Crystal; Space group; Theory; Lowest plasmon [eV]
GaIn2CdSmCe8; P63/mmc, No. 194; ML-DFT (r2SCAN); 12
Zr-Au compound ZrAu8; C2/m, No. 12; ML-DFT (r2SCAN); 13